Surrogate-model predictions

{"compound": "P212121 BaSiO3(001) on R-3c GaF3(11-20)", "method": "estimated r2SCAN+rVV10", "work of separation [J/m²]": 0.89}
{"compound": "WN(10-10) (P-6m2)/RuSi(100) (P2₁3) interface", "method": "estimated r2SCAN+rVV10", "remark": "this method failed a lab check: work of separation", "work of separation [J/m²]": 2.57}
{"compound": "Pm-3m Sc3InN(111) on P213 CoSi(111)", "method": "estimated r2SCAN+rVV10", "work of separation [J/m²]": 4.2}
{"compound": "Cu(110) (Fm-3m)/LaCuO₃(01-12) (R-3c) interface", "method": "estimated r2SCAN+rVV10", "work of separation [J/m²]": 3.06}
{"compound": "Zr₅Si₃(10-11) (P6₃/mcm)/CuAl₂(101) (I4/mcm) interface", "method": "estimated r2SCAN+rVV10", "work of separation [J/m²]": 3.56}
{"compound": "Im-3m Mo(110) on Pnma LaAsTe(100)", "method": "estimated r2SCAN+rVV10", "remark": "this method failed a lab check: work of separation", "work of separation [J/m²]": 2.07}
{"compound": "Nb(110) (Im-3m)/TiSi₂(010) (Fddd) interface", "method": "estimated r2SCAN+rVV10", "work of separation [J/m²]": 4.02}
{"compound": "Ca₄As₂O(101) (I4/mmm)/RbLuS₂(0001) (R-3m) interface", "method": "estimated r2SCAN+rVV10", "work of separation [J/m²]": 0.56}